Within ML-r²SCAN+rVV10, a NiTe$_2$ contact to 1L-TiS$_3$ is found to have an unrelaxed work of adhesion of 0.3 J m⁻².

a NiSi$_2$ (110) contact to 1L-PtTe$_2$ was studied in ML-r²SCAN+rVV10, where its unrelaxed work of adhesion equals 0.6 J m⁻².

a TaN (110) contact to 1L-PdS$_2$ was studied in ML-r²SCAN+rVV10, where its unrelaxed work of adhesion equals 4.8 J m⁻².

Within ML-r²SCAN+rVV10, a CoSi$_2$ (111) contact to 1L-α-In$_2$Se$_3$ (octahedral In down) is found to have an unrelaxed work of adhesion of 1.2 J m⁻².

monolayer HfS2 on AuIn2(111) was studied in ML-r²SCAN+rVV10, where its unrelaxed work of adhesion equals 0.5 J m⁻².

a Cu$_3$Au (111) contact to 1L-SnS$_2$ was studied in ML-r²SCAN+rVV10, where its unrelaxed work of adhesion equals 1.3 J m⁻².

a Hf (0001) contact to 1L-arsenene was studied in ML-r²SCAN+rVV10, where its unrelaxed work of adhesion equals 3.5 J m⁻².

a Sn (100) contact to 1L-BiOCl was studied in ML-r²SCAN+rVV10, where its unrelaxed work of adhesion equals 0.3 J m⁻².

a Sn (100) contact to 1L-α-In$_2$Se$_3$ (octahedral In down) was studied in ML-r²SCAN+rVV10, where its unrelaxed work of adhesion equals 0.5 J m⁻².

a Ta (110) contact to 1L-SnSe was studied in ML-r²SCAN+rVV10, where its unrelaxed work of adhesion equals 4.3 J m⁻².

a Ru (0001) contact to 1L-antimonene was studied in ML-r²SCAN+rVV10, where its unrelaxed work of adhesion equals 1.9 J m⁻².

Within ML-r²SCAN+rVV10, a Re (0001) contact to 1L-SnS is found to have an unrelaxed work of adhesion of 2.7 J m⁻².

Within ML-r²SCAN+rVV10, an Al (111) contact to 1L-PdSe$_2$ is found to have an unrelaxed work of adhesion of 2.3 J m⁻².

Within ML-r²SCAN+rVV10, a TiS$_2$ contact to 1L-MoSSe (S side down) is found to have an unrelaxed work of adhesion of 0.3 J m⁻².

a VS$_2$ contact to 1L-MoSSe (Se side down) was studied in ML-r²SCAN+rVV10, where its unrelaxed work of adhesion equals 0.3 J m⁻².

a TiTe$_2$ contact to 1L-GaTe was studied in ML-r²SCAN+rVV10, where its unrelaxed work of adhesion equals 0.2 J m⁻².

Within ML-r²SCAN+rVV10, monolayer PtTe2 on NiAl(110) is found to have an unrelaxed work of adhesion of 1.1 J m⁻².

Within ML-r²SCAN+rVV10, a Bi (0001) contact to 1L-HfSe$_2$ is found to have an unrelaxed work of adhesion of 0.3 J m⁻².

Within ML-r²SCAN+rVV10, a WSi$_2$ (110) contact to 1L-MoSSe (Se side down) is found to have an unrelaxed work of adhesion of 0.8 J m⁻².

an Os (0001) contact to 1L-GaSe was studied in ML-r²SCAN+rVV10, where its unrelaxed work of adhesion equals 1.0 J m⁻².

a Td-WTe$_2$ contact to 1L-HfSe$_2$ was studied in ML-r²SCAN+rVV10, where its unrelaxed work of adhesion equals 0.3 J m⁻².

a 1T-TaS$_2$ contact to 1L-SnS$_2$ was studied in ML-r²SCAN+rVV10, where its unrelaxed work of adhesion equals 0.2 J m⁻².

a Co (0001) contact to 1L-PbI$_2$ was studied in ML-r²SCAN+rVV10, where its unrelaxed work of adhesion equals 0.6 J m⁻².

Within ML-r²SCAN+rVV10, a Hf (0001) contact to 1L-HfSe$_2$ is found to have an unrelaxed work of adhesion of 2.0 J m⁻².

a NbS$_2$ contact to 1L-PdS$_2$ was studied in ML-r²SCAN+rVV10, where its unrelaxed work of adhesion equals 0.3 J m⁻².

monolayer InSe on Mo(110) was studied in ML-r²SCAN+rVV10, where its unrelaxed work of adhesion equals 4.1 J m⁻².

Within ML-r²SCAN+rVV10, an Au (100) contact to 1L-MoTe$_2$ is found to have an unrelaxed work of adhesion of 0.9 J m⁻².

Within ML-r²SCAN+rVV10, an Os (0001) contact to 1L-PdSe$_2$ is found to have an unrelaxed work of adhesion of 3.6 J m⁻².

a ZrC (100) contact to 1L-GaTe was studied in ML-r²SCAN+rVV10, where its unrelaxed work of adhesion equals 0.4 J m⁻².

Within ML-r²SCAN+rVV10, a PdBi$_2$ contact to 1L-antimonene is found to have an unrelaxed work of adhesion of 0.3 J m⁻².

Within ML-r²SCAN+rVV10, monolayer GaS on Cu(110) is found to have an unrelaxed work of adhesion of 0.8 J m⁻².

a Ni (110) contact to 1L-PtSe$_2$ was studied in ML-r²SCAN+rVV10, where its unrelaxed work of adhesion equals 1.9 J m⁻².